{"compound": "Pd(111) on Si3N4(0001) (β-silicon nitride structure)", "method": "ML-r2SCAN+rVV10 with HSE06 band edges", "n-SBH [eV]": 4.22}
{"compound": "Y₂Pd₂Ge", "space_group": "Ccc2", "method": "ML-r2SCAN meta-GGA", "E_f [eV atom⁻¹]": -0.96}
{"compound": "ZrTi₂Si₂", "space_group": "R3̄m", "system": "point defect V_Si[0], Si-rich limit", "method": "ML-r2SCAN+rVV10", "formation energy E_f [eV]": 3.40}
{"compound": "F-43m AlP(110) on P42/nmc ZrO2(100)", "method": "ML-r2SCAN+rVV10 with HSE06 band edges", "VBM of AlP relative to ZrO₂ [eV]": 3.36}